Within ML-r2SCAN+rVV10, a TaIrTe4(001)/PtSe2(0001) stack (remark: this method failed a lab check) is found to have a separation work of 0.32 J/m^2.
Within ML-r²SCAN, a (100) slab of intermetallic Li2IrAl [F-43m, no. 216] is found to have a work function φ of 3.23 eV.
Within ML-r²SCAN, Ca7ZnTi8Te8O48 [P312] (remark: without LO-TO splitting) is found to have a highest optical phonon frequency at Γ of 759 cm^-1.
Within an ML model of a dielectric-dependent hybrid with spin–orbit coupling, the interface of Ag0.5K0.5NbO3 with PbZrO3 grown on SrSnO3(001) (remark: this method failed a lab check) is found to have a conduction-band offset (PbZrO3 minus K0.5Ag0.5NbO3) of 1.22 eV.
HfVF6 (hafnium vanadium fluoride) [R-3, no. 148] was studied in ML-r²SCAN, where its E_f equals -3.67 eV atom⁻¹.
Within ML-r2SCAN+U, Y2OTe2 [Ibam] is found to have a B_0 of 67 GPa.
The Sb_Sn defect in BaCu2SnS4 (CBTS) [P3_121, no. 152] was studied in ML-HSE06 (remark: further charges may be stable), where its ε(−/0) − E_v equals 1.18 eV.
Within ML-r²SCAN, Nb5Sb4/β-Ga2O3(100) is found to have an interfacial energy γ of 0.75 J/m^2.
Te-Se-Y glass (30 at.% Se and 25 at.% Y, balance Te) was studied in ML-r2SCAN with HSE06's shift (remark: a learned potential made the glass; this method failed a lab check), where its predicted Tauc optical gap equals 1.22 eV.
a Ni(001)/Ta3N5(011) (pseudobrookite structure) stack was studied in ML-r2SCAN+rVV10 with HSE06 band edges, where its Φ_Bn equals 0.31 eV.
Ho3BiTe6 (holmium bismuth telluride) [Ia-3, no. 206] was studied in ML-r²SCAN, where its shear modulus μ equals 17.4 GPa.
Within ML-r²SCAN, an Au3Nb/HfSiO4 stack (remark: a learned potential made the glass) is found to have an unrelaxed work of adhesion of 0.33 J/m^2.
The Sr_Li defect in LiSrAs (lithium strontium arsenide) [P-6m2, no. 187] was studied in ML-r2SCAN+rVV10 with HSE06 band edges (remark: further charges may be stable), where its ε(0/+) − E_v equals 1.29 eV.
SrBON glass (27.2 at.% Sr, 23.2 at.% B, 24.8 at.% O and 24.8 at.% N) was studied in ML-r²SCAN (remark: a learned potential made the glass), where its static relative permittivity equals 10.9.
A (10-11) slab of Ce3InN2 (cerium indium nitride) [P6_3/mmc, no. 194] was studied in ML-r2SCAN+rVV10, where its work function φ equals 2.84 eV.
Within ML-HSE06, Cs2NaCaCl5 (cesium sodium calcium chloride) [Cmc2_1, no. 36] is found to have a predicted band-gap energy of 6.30 eV.
Sr2TiTa2WO12 [P3] was studied in ML-r2SCANh, where its predicted band-gap energy equals 4.85 eV.
Ni on Y's site in CaY4Si3O13 [P-3] was studied in ML-r2SCAN with HSE06 band edges (remark: further charges may be stable), where its ε(0/+) − E_v equals 1.11 eV.
A (331) slab of intermetallic Rh2CoGa [Fm-3m, no. 225] was studied in ML-r²SCAN, where its work function φ equals 4.64 eV.
Aluminum dissolved at low concentration in body-centered cubic tungsten was studied in ML-r²SCAN, where its enthalpy of dissolution of the solute from its elemental form equals 0.02 eV.
Within ML-r2SCAN+rVV10, Au(111) on ZrC(110) (rock salt structure) (remark: this method failed a lab check) is found to have an ideal work of separation (W_sep) of 3.02 J/m^2.
Rb2BaCl6 (rubidium barium chloride) [P-1, no. 2] was studied in ML-HSE06, where its predicted band-gap energy equals 3.91 eV.
a HoMg(110)/hexagonal CdSe(10-10) stack was studied in ML-r2SCAN+rVV10 (remark: this method failed a lab check), where its separation work equals 1.68 J/m^2.
CsLiSnPbCl6 [P1, no. 1] was studied in ML-r2SCAN+rVV10, where its predicted band-gap energy equals 3.23 eV.
a Ce(001)/CaWO4(001) (scheelite structure) stack was studied in ML-r2SCAN+rVV10 with HSE06 band edges, where its Φ_Bn equals 0.83 eV.
Y3FeGaTe7 (yttrium iron gallium telluride) [P6_3, no. 173] was studied in ML-r²SCAN (remark: without LO-TO splitting), where its highest optical phonon frequency at Γ equals 225 cm^-1.
Within ML-r²SCAN, MgSbP2Te6 [R-3] is found to have a high-frequency dielectric constant ε_∞ (r2SCAN) of 12.2.
Within ML-HSE06 with spin–orbit coupling, the interface of Cd0.5625Zn0.4375Se with In0.75Al0.25As0.5P0.5 grown on InP(001) (remark: this method failed a lab check) is found to have a valence-band offset (Zn0.4375Cd0.5625Se minus In0.75Al0.25As0.5P0.5) of -0.50 eV.
Na3ScSb2O6 [P-3m1, no. 164] was studied in ML-r²SCAN, where its hole eff. mass equals 1.45 mₑ.
C2/c Ta2O5(110) on Pnma Sb2S3(100) was studied in ML-r2SCAN+rVV10 with HSE06 band edges, where its valence-band offset (Ta2O5 minus Sb2S3) equals -1.63 eV.
Within ML-PBE0, TmMnO5 (thulium manganese oxide) [C222_1, no. 20] is found to have a clamped-ion dielectric permittivity ε(∞) of 3.98.
Within ML-r2SCAN+rVV10, a CoAl(110)/Pd2Si(11−21) (Fe2P structure) stack (remark: this method failed a lab check) is found to have an ideal work of separation (W_sep) of 3.32 J/m^2.